Compound & Symmetry & Method & Long-wavelength refractive index \\
\hline
Ga2 S1 Te2 & Cc & ML-r2SCAN+rVV10 shifted to the HSE06 gap & 2.83 \\
lithium triniobate & P-3m1 & ML-r2SCAN shifted to the HSE06 gap & 2.13 \\
Br8 Ir1 Zn2 & C2/m & ML-r2SCAN+rVV10 shifted to the HSE06 gap & 2.32 \\
At2 K4 Te1 & I4/mmm & ML-r2SCAN+rVV10 shifted to the HSE06 gap & 1.86 \\